However they are worded, all statements below give machine-learned estimates of the named method's results, not calculations or measurements. Some random noise has been added.

Modelling interstitial sodium trapped by the GeV cluster in Si (remark: all defects neutral) with surrogate HSE06 hybrid DFT, one finds that the incremental interstitial binding energy is about 2.31 eV.
As for the Pdᵢ–La_Ge complex in α-germanium, the E_bind (energy cost of separating the pair) for neutral defects with surrogate HSE06 hybrid DFT comes out at about 1.8 eV.
Modelling the Hf_i defect held at the SbV cluster in diamond cubic Si (Fd-3m) with surrogate HSE06 hybrid DFT, one finds that the interstitial trapping energy (energy before capture minus energy after, neutral charge states throughout) is 3.4 eV.
The short answer is that the surrogate HSE06 hybrid DFT total association energy (energy released when the vacancy and all dopants come together, all species neutral) for a vacancy whose nearest neighbours include one Se and two Al in diamond-cubic germanium (Fd-3m, no. 227) is 3.27 eV.
Going by surrogate HSE06 hybrid DFT, the binding energy (positive if they attract) (between neutral defects) for the Zr-Br pair (Zr_Si–Br_Ge) in zinc-blende Si0.5Ge0.5 (compositionally ordered alloy) should be about 2.85 eV.
Based on surrogate HSE06 hybrid DFT, the complex binding energy (positive means attraction) for neutral pair from neutral constituents for a zirconium–zirconium defect pair (Zr(Si)–Zr(i)) in zinc-blende SiGe (F-43m, alloy in an ordered configuration) is estimated at about 1.7 eV.
The table lists the surrogate HSE06 hybrid DFT trap binding energy (last interstitial only, all species neutral, positive if trapped) for the complex formed when copper at an interstitial site joins a vacant site bordered by two Zn in substitutional positions in diamond-cubic Ge (Fd3̄m, no. 227) as 2.63 eV.
As for Ba_{Si}-F_{Si} in Si, the binding energy (positive if they attract) (between neutral defects) with surrogate HSE06 hybrid DFT comes out at 3.34 eV.
Next is a sulfur-for-silicon substitution neighboring a calcium-for-silicon substitution in zinc blende Si0.5Ge0.5 (chemically ordered alloy), where surrogate HSE06 hybrid DFT puts the binding energy (positive if they attract) (between neutral defects) at about 1.8 eV.
If surrogate HSE06 hybrid DFT is used for Br on Ge's site next to Ga on Ge's site in diamond-cubic Ge (Fd-3m), the resulting binding energy (isolated defects minus complex) for neutral pair from neutral constituents is 1.56 eV.
Entry for a single hafnium interstitial held at a monovacancy with four Te substituted in its first shell in Ge: surrogate HSE06 hybrid DFT attachment energy (one extra neutral interstitial joining a neutral cluster, positive if bound) = about 1.18 eV.
For a Na dopant on a Si site adjacent to a S dopant on a Ge site in zinc-blende GeSi (F-43m, an ordered alloy), the surrogate HSE06 hybrid DFT binding energy Eb for neutral pair from neutral constituents (positive if bound) is 3.1 eV.
Here the binding energy (positive if they attract) (between neutral defects) for S at the Si position complexed with Ca at the Ge position in zincblende GeSi (an ordered alloy) is given by surrogate HSE06 hybrid DFT as about 3.0 eV.
With the surrogate HSE06 hybrid DFT functional, the complex binding energy for neutral pair from neutral constituents (positive = bound) for Zn on Si's site next to interstitial Pd in diamond cubic Si (Fd-3m) works out to 1.5 eV.
Surrogate HSE06 hybrid DFT | a magnesium-for-germanium substitution adjacent to a zinc-for-silicon substitution in zinc-blende Si0.5Ge0.5 (ordered alloy phase) | E_bind (neutral pair from neutral constituents, positive if bound) | 1.42 eV
